Estimated by a model fitted to DFT

Q: What does ML-predicted r2SCAN+rVV10 give for cubic LaNi₂ (110) on tetragonal Mn₂Au (001)?
A: The work of separation is 2.96 J m-2.

Q: What does ML-predicted r2SCAN+rVV10 give for cubic PdGa (100) on monoclinic BiVO₄ (010) (remark: this method failed a lab check: work of separation)?
A: The work of separation is 1.07 J m-2.

Q: What does ML-predicted r2SCAN+rVV10 give for orthorhombic ScGe₂ (010) on hexagonal VP (101̄0)?
A: The work of separation is 2.1 J m-2.

Task: estimate the ML-predicted r2SCAN+rVV10 result for orthorhombic SrCaGe (001) on orthorhombic FeP₂ (001).
Answer: work of separation 1.91 J m-2

Q: What does ML-predicted r2SCAN+rVV10 give for cubic Pd (111) on hexagonal Os (101̄0)?
A: The work of separation is 4.98 J m-2.

Q: What does ML-predicted r2SCAN+rVV10 give for hexagonal Dy (0001) on cubic Nb₃Te (111)?
A: The work of separation is 2.97 J m-2.

Q: What does ML-predicted r2SCAN+rVV10 give for Pb(001) on In2O3(0001) (corundum structure) (remark: this method failed a lab check: a work of adhesion's change between two substrates)?
A: The work of separation is 1.01 J m-2.

Q: What does ML-predicted r2SCAN+rVV10 give for Pnma Ir3Si4(100) on R-3m RbDyO2(10-14) (remark: this method failed a lab check: work of separation)?
A: The work of separation is 1.27 J m-2.